A fitted model's guesses for possibly hypothetical materials (not calculations).

Calculations on K₂Sn₂O₃ [I2₁3, cubic] (evaluated at temperature T = 300 K) with ML-DFT (r2SCAN) yield a kL (no isotope scattering) of 1.4 W m⁻¹ K⁻¹.
Calculations on Rb6BaBi14PtSe7O24 [P21/m] (at 300 K) with ML-DFT (r2SCAN) yield a kL (no isotope scattering) of 0.7 W m⁻¹ K⁻¹.
Calculations on NaSi₂P₃ [Cmc2₁, orthorhombic] (temperature: 300) with ML-DFT (r2SCAN) yield a Tr(κL)/3 of the isotopically pure material at 300 K (BTE, r2SCAN functional) of 5 W m⁻¹ K⁻¹.
With ML-r2SCAN+rVV10, we obtain for Zn₅Cd₅Si₄Ge₆As₂₀ [Cmmm, orthorhombic] (evaluated at temperature T = 300 K) a kL (no isotope scattering) of 6 W m⁻¹ K⁻¹.
With ML-r2SCAN+rVV10, we obtain for cadmium selenogallate (CdGa₂Se₄) [P2/m, monoclinic] a Tr(κL)/3 of the isotopically pure material at 300 K (BTE, r2SCAN functional) of 3.1 W m⁻¹ K⁻¹.
Calculations on HfTiSnPtO₆ [R-3, rhombohedral] with ML-r2SCAN+rVV10 yield a Tr(κL)/3 of the isotopically pure material at 300 K (BTE, r2SCAN functional) of 5 W m⁻¹ K⁻¹.
With ML-r2SCAN+U, we obtain for Ba2NpUO7 [Imma] (at 300 K) a kL (no isotope scattering) of 2.0 W m⁻¹ K⁻¹.
Calculations on LaAl₂Bi₃O₉ [P3, trigonal] (evaluated at temperature T = 300 K) with ML-DFT (r2SCAN) yield a kL (no isotope scattering) of 2.2 W m⁻¹ K⁻¹.
With ML-DFT (r2SCAN), we obtain for InBiO₃ [R-3, rhombohedral] (evaluated at temperature T = 300 K) a kL (no isotope scattering) of 5 W m⁻¹ K⁻¹.
Calculations on Ba₂Pt₃O₈ [I-4, tetragonal] (evaluated at temperature T = 300 K) with ML-r2SCAN+U yield a kL (no isotope scattering) of 7 W m⁻¹ K⁻¹.
Calculations on Ca₁₀Ti₃C₃O₂₆ [P-3, trigonal] (evaluated at temperature T = 300 K) with ML-DFT (r2SCAN) yield a kL (no isotope scattering) of 1.7 W m⁻¹ K⁻¹.
With ML-DFT (r2SCAN), we obtain for TlAmMo₂O₈ [P4/nnc, tetragonal] (evaluated at temperature T = 300 K) a kL (no isotope scattering) of 1.0 W m⁻¹ K⁻¹.
Calculations on Ra₂Sr₃Li₁₀Ge₃Se₁₆ [P-1, triclinic] with ML-DFT (r2SCAN) yield a Tr(κL)/3 of the isotopically pure material at 300 K (BTE, r2SCAN functional) of 0.7 W m⁻¹ K⁻¹.
Calculations on BaRaTa₂O₇ [Pnma, orthorhombic] (evaluated at temperature T = 300 K) with ML-DFT (r2SCAN) yield a kL (no isotope scattering) of 3.1 W m⁻¹ K⁻¹.
With ML-r2SCAN+rVV10, we obtain for Na₃USe₄ [Cmmm, orthorhombic] a Tr(κL)/3 of the isotopically pure material at 300 K (BTE, r2SCAN functional) of 2.1 W m⁻¹ K⁻¹.
Calculations on Ba2MoO3F4 [Cc] (at 300 K) with ML-DFT (r2SCAN) yield a kL (no isotope scattering) of 1.2 W m⁻¹ K⁻¹.
With ML-DFT (r2SCAN), we obtain for SrGa₂Ge₂O₈ [P-3, trigonal] (evaluated at temperature T = 300 K) a kL (no isotope scattering) of 4 W m⁻¹ K⁻¹.
With ML-r2SCAN+rVV10, we obtain for Ag₃VSe₃S [R3m, rhombohedral] (evaluated at temperature T = 300 K) a kL (no isotope scattering) of 1.1 W m⁻¹ K⁻¹.
With ML-DFT (r2SCAN), we obtain for CuGaCr₄O₈ [F-43m, cubic] (evaluated at temperature T = 300 K) a kL (no isotope scattering) of 11 W m⁻¹ K⁻¹.
With ML-r2SCAN+U, we obtain for Mn₄Nb₂O₉ [P-3c1, trigonal] (evaluated at temperature T = 300 K) a kL (no isotope scattering) of 4 W m⁻¹ K⁻¹.
Calculations on Cd₃TeS₂ [C2/m, monoclinic] (temperature: 300) with ML-r2SCAN+rVV10 yield a Tr(κL)/3 of the isotopically pure material at 300 K (BTE, r2SCAN functional) of 1.6 W m⁻¹ K⁻¹.
Calculations on Rb9Ac7Pb2Se31 [Pna21] with ML-DFT (r2SCAN) yield a Tr(κL)/3 of the isotopically pure material at 300 K (BTE, r2SCAN functional) of 0.4 W m⁻¹ K⁻¹.
Calculations on Zn4Te3S [P-43m] (at 300 K) with ML-r2SCAN+rVV10 yield a kL (no isotope scattering) of 12 W m⁻¹ K⁻¹.
Calculations on K₃Sr₂USe₆ [C2/m, monoclinic] (evaluated at temperature T = 300 K) with ML-DFT (r2SCAN) yield a kL (no isotope scattering) of 2.2 W m⁻¹ K⁻¹.
With ML-DFT (r2SCAN), we obtain for Rb₃NaPb₄ [Cmcm, orthorhombic] (evaluated at temperature T = 300 K) a kL (no isotope scattering) of 0.32 W m⁻¹ K⁻¹.
With ML-r2SCAN+U, we obtain for chromium orthophosphate (CrPO₄) [Pnma, orthorhombic] (evaluated at temperature T = 300 K) a kL (no isotope scattering) of 18 W m⁻¹ K⁻¹.
Calculations on zinc orthosilicate (Zn₂SiO₄) [Pnma, orthorhombic] (temperature: 300) with ML-DFT (r2SCAN) yield a Tr(κL)/3 of the isotopically pure material at 300 K (BTE, r2SCAN functional) of 12 W m⁻¹ K⁻¹.
Calculations on Mg₃Si₅As₆ [P2₁, monoclinic] with ML-DFT (r2SCAN) yield a Tr(κL)/3 of the isotopically pure material at 300 K (BTE, r2SCAN functional) of 7 W m⁻¹ K⁻¹.
Calculations on ScGe₂SbTe₆ [R3, rhombohedral] (evaluated at temperature T = 300 K) with ML-r2SCAN+rVV10 yield a kL (no isotope scattering) of 2.8 W m⁻¹ K⁻¹.
With ML-DFT (r2SCAN), we obtain for YGa5Si2O13 [P-6] a Tr(κL)/3 of the isotopically pure material at 300 K (BTE, r2SCAN functional) of 5 W m⁻¹ K⁻¹.
Calculations on RbSnGeSiP₃ [Cmc2₁, orthorhombic] (temperature: 300) with ML-r2SCAN+rVV10 yield a Tr(κL)/3 of the isotopically pure material at 300 K (BTE, r2SCAN functional) of 2.4 W m⁻¹ K⁻¹.
Calculations on strontium tungsten oxide (SrWO₄) [R-3m, rhombohedral] (evaluated at temperature T = 300 K) with ML-DFT (r2SCAN) yield a kL (no isotope scattering) of 3.1 W m⁻¹ K⁻¹.